Estimated by a model fitted to DFT

crystal & functional & remark & work per unit area to separate the interface into two free surfaces [J/m²] \\
\hline
film of β′-TaRu (101) on C49 ZrSi2 (021) & ML-r²SCAN+rVV10 & - & 3.73 \\
film of hexagonal Hf (0001) on trigonal Li2CeP2 (0001) & ML-r²SCAN+rVV10 & this method failed a lab check: work of separation & 2.04 \\